Learned estimates of DFT results for known or invented materials (not calculations).

CdInAsTe in Pmn21 | ML-r2SCAN | estimated smallest direct gap 0.44 eV
NaGaSiO4 in I-4 | ML-HSE06 | estimated smallest direct gap 6.21 eV
Cs3La2GaS6 in P-1 | ML-r2SCAN+rVV10 | estimated smallest direct gap 2.94 eV
CrF4 in I41md | ML-r2SCAN+U | estimated smallest direct gap 1.37 eV
BaCuScTe2S in Cmcm | ML-HSE06+D3 | estimated smallest direct gap 1.34 eV
Cu3Be2O5 in P42/mmc | ML-r2SCAN+U | estimated smallest direct gap 1.50 eV
Li2NiPu3O8 in P213 | ML-HSE06 | estimated smallest direct gap 2.79 eV
LiGaF6 in P-1 | ML-r2SCAN+U+rVV10 | estimated smallest direct gap 3.00 eV
Ba2AsPO7 in Cm | ML-HSE06 | estimated smallest direct gap 5.91 eV
barium hexafluoroiridate(IV) in Fm-3m | ML-r2SCAN | estimated smallest direct gap 0.53 eV
lanthanum oxide in C2/m | ML-r2SCAN | estimated smallest direct gap 4.20 eV
Hf6H15Ir3O9 in P21 | ML-HSE06 | estimated smallest direct gap 3.34 eV